Estimates for ideal, clean interfaces

Fd-3m LaMg2(100) on F-43m SiC(100) by surrogate r2SCAN+rVV10 (remark: this method failed a lab check: work of separation) → work of separation 4.08 J m⁻²
Mo3Te4 (10-11) deposited on SnO2 (110) by surrogate r2SCAN+rVV10 (remark: this method failed a lab check: work of separation) → work of separation 0.56 J m⁻²
BaWO4 (112) deposited on SnO (001) by surrogate r2SCAN+rVV10 → work of separation 0.36 J m⁻²
PrHg (100) deposited on CuInS2 (101) by surrogate r2SCAN+rVV10 (remark: this method failed a lab check: work of separation) → work of separation 2.61 J m⁻²